Q: What does ML-r²SCAN+rVV10 give for HfNbP (P-62m)?
A: The compression modulus is 194 GPa.

Q: What does ML-hybrid DFT (HSE06) give for amorphous Sb21Te52Se27 (remark: a learned potential made the glass)?
A: The predicted band gap excluding tail states is 1.24 eV.

Task: estimate the ML-DFT (r2SCAN) result for neutral V_O in CoOSSr (P63mc, #186) (O-rich growth conditions).
Answer: E_f 4.82 eV

Q: What does ML-r²SCAN+rVV10 give for AuCsPRb (P21/m, #11)?
A: The compression modulus is 23.5 GPa.